Estimated by a model fitted to DFT

Q: What does ML-predicted r²SCAN+rVV10 give for tetragonal ZrO2 (001) grown on monoclinic NdS2 (010)?
A: The ideal work of separation is 0.9 J/m2.

Task: estimate the ML-predicted r²SCAN+rVV10 result for rhombohedral MoB2 (10-14) grown on cubic LaSe (100).
Answer: ideal work of separation 2 J/m2